Within ML-r²SCAN+rVV10, P213 RhSi(110) on Fm-3m CaF2(110) (remark: this method failed a lab check) is found to have a work of separation of 0.58 J/m².